# Surrogate-model predictions for real and hypothetical materials (not calculations)

ML-DFT (r2SCAN) run on CsCuTeO3 in P213 finished: ε_elec from r2SCAN = 3.41